Estimated by a model fitted to DFT

compound, theory, remark, ideal work of separation [J/m2]
Cmce LaOS(110) on I4/mcm KN3(100), ML-predicted r2SCAN+rVV10, -, 0.74
orthorhombic Nb2B3(010)/tetragonal KN3(100) junction, ML-predicted r2SCAN+rVV10, this method failed a lab check: work of separation, 1.2
P-3m1 Ni2In3(0001) on Im-3m Li(110), ML-predicted r2SCAN+rVV10, -, 2.11
cubic Cu3NbS4(100)/tetragonal SnO(001) junction, ML-predicted r2SCAN+rVV10, -, 0.7
P21/m MoTe2(001) on Fdd2 Ag2O3(010), ML-predicted r2SCAN+rVV10, this method failed a lab check: work of separation, 1.44
tetragonal SnO2(101)/cubic Ba2MgWO6(111) junction, ML-predicted r2SCAN+rVV10, -, 1.48
tetragonal Sn(100)/tetragonal AlGaAs2(100) [zincblende (110)] junction, ML-predicted r2SCAN+rVV10, this method failed a lab check: work of separation, 0.82
cubic Fe(111)/rhombohedral B6As(0001) junction, ML-predicted r2SCAN+rVV10, this method failed a lab check: work of separation, 3.35
orthorhombic HfSi(110)/hexagonal Ru(10-11) junction, ML-predicted r2SCAN+rVV10, -, 4.39
Fd-3m LiGa(111) on C2/m Pt3Si(11-1), ML-predicted r2SCAN+rVV10, -, 2.4
TiSi2(021) [Cmcm]/cubic TbHg(100) junction, ML-predicted r2SCAN+rVV10, -, 3.06
cubic HoTl(100)/hexagonal Ti5Si3(0001) junction, ML-predicted r2SCAN+rVV10, -, 3.09